Surrogate-model predictions

According to surrogate HSE06, hafnium-site rhenium complexed with oxygen-site nitrogen in ferroelectric orthorhombic HfO₂ (remark: shallow levels aren't counted) has a trap depth Ec − Et (+1/0) of 2.88 eV.
According to estimated HSE06, Mn on Ca's site next to S on F's site in CaF2 in Fm-3m (remark: shallow levels aren't counted) has a trap depth Ec − Et (+3/+2) of 7.38 eV.
According to ML-predicted HSE06, the manganese interstitial complexed with indium-site aluminum in bixbyite In₂O₃ in Ia3̄ (remark: shallow levels aren't counted) has a trap depth Ec − Et (+4/+3) of 1.94 eV.
According to surrogate HSE06, beryllium-site lithium complexed with beryllium-site hafnium in wurtzite BeO (remark: shallow levels aren't counted) has a trap depth Ec − Et (−1/−3) of 0.31 eV.
According to ML-predicted HSE06, Ca on Al's site next to interstitial N in wurtzite AlN in P63mc (remark: shallow levels aren't counted) has a trap depth Ec − Et (+1/0) of 4.38 eV.
At the estimated HSE06 level, the beryllium interstitial complexed with gallium-site tin in CuAu-I ordered In₀.₅Ga₀.₅As (ordered mixed crystal) (remark: shallow levels aren't counted) shows a trap depth Ec − Et (+3/+1) of 0.3 eV.
At the surrogate HSE06 level, aluminum-site germanium complexed with aluminum-site barium in corundum (Al₂O₃) (remark: shallow levels aren't counted) shows a trap depth Ec − Et (+1/0) of 6.88 eV.
According to ML-HSE06, zirconium-site lutetium complexed with zirconium-site aluminum in monoclinic ZrO₂ (remark: shallow levels aren't counted) has a trap depth Ec − Et (0/−2) of 3.79 eV.
According to ML-estimated HSE06, zinc-site rhenium complexed with gallium-site rhenium in InGaZnO₄ (indium gallium zinc oxide) in P2/m (ordered mixed crystal) (remark: shallow levels aren't counted) has a trap depth Ec − Et (+2/+1) of 0.43 eV.
At the estimated HSE06 level, Sb on Si's site next to interstitial Co in diamond cubic Si in Fd-3m (remark: shallow levels aren't counted) shows a trap depth Ec − Et (+1/0) of 0.16 eV.
At the ML-predicted HSE06 level, the sodium interstitial complexed with germanium-site boron in alpha-quartz GeO₂ (remark: shallow levels aren't counted) shows a trap depth Ec − Et (+1/0) of 4.51 eV.
According to ML-predicted HSE06, the vanadium interstitial complexed with oxygen-site phosphorus in Si₂N₂O in Cmc2₁ (remark: shallow levels aren't counted) has a trap depth Ec − Et (−1/−2) of 0.54 eV.
According to ML-predicted HSE06, tin-site sodium complexed with oxygen-site fluorine in cassiterite (SnO₂) (remark: shallow levels aren't counted) has a trap depth Ec − Et (+2/+1) of 2.78 eV.
At the ML-predicted HSE06 level, boron-site tantalum complexed with arsenic-site carbon in c-BAs (remark: shallow levels aren't counted) shows a trap depth Ec − Et (+1/0) of 0.73 eV.
At the ML-estimated HSE06 level, the potassium interstitial complexed with gallium-site titanium in alpha-GaN (remark: shallow levels aren't counted) shows a trap depth Ec − Et (+2/+1) of 0.89 eV.
At the ML-predicted HSE06 level, gallium-site zirconium complexed with gallium-site germanium in zinc-blende GaSb (remark: shallow levels aren't counted) shows a trap depth Ec − Et (+2/0) of 0.03 eV.
At the estimated HSE06 level, the chromium interstitial complexed with phosphorus-site selenium in zinc-blende GaP in F4̄3m (remark: shallow levels aren't counted) shows a trap depth Ec − Et (+2/+1) of 1.41 eV.
According to estimated HSE06, lanthanum-site sodium complexed with lanthanum-site calcium in rhombohedral perovskite LaAlO₃ (remark: shallow levels aren't counted) has a trap depth Ec − Et (+1/0) of 5.2 eV.
According to ML-predicted HSE06, magnesium-site rhenium complexed with magnesium-site aluminum in periclase (MgO) (remark: shallow levels aren't counted) has a trap depth Ec − Et (+3/+2) of 3.43 eV.
At the ML-predicted HSE06 level, hafnium-site phosphorus complexed with hafnium-site lithium in ordered Hf₀.₅Zr₀.₅O₂ in Pc (ordered mixed crystal) (remark: shallow levels aren't counted) shows a trap depth Ec − Et (−4/−6) of 0.17 eV.
At the surrogate HSE06 level, sulfur-site phosphorus complexed with molybdenum-site indium in molybdenite (MoS₂) in P6₃/mmc (remark: shallow levels aren't counted) shows a trap depth Ec − Et (−2/−3) of 0.44 eV.